Approximate values from a learned model for possibly hypothetical materials (not calculations)

ML-r2SCAN gives Ca₃Co₅AlSi₆ (space group Pmm2, orthorhombic) a shear modulus of 72 GPa. ML-r2SCAN predicts that praseodymium(III) hydride (space group P2₁3, cubic) has a shear modulus of 43.3 GPa. ML-r2SCAN gives Ni₃PbSeS (space group P2, monoclinic) a shear modulus of 30.6 GPa. ML-r2SCAN+U predicts that Na₃Y₃Ni₄W₅O₂₅ (space group C2, monoclinic) has a shear modulus of 62 GPa. ML-r2SCAN predicts that LaMn₅Si₃ (space group Cmcm, orthorhombic) has a shear modulus of 67 GPa. ML-r2SCAN gives CaBi2PdS6 (space group R3) a shear modulus of 16.9 GPa. ML-r2SCAN+rVV10 predicts that Ag₂MgO₂ (space group C2/c, monoclinic) has a shear modulus of 23.5 GPa. ML-r2SCAN gives V₂CoPt₆ (space group Fmmm, orthorhombic) a shear modulus of 108 GPa.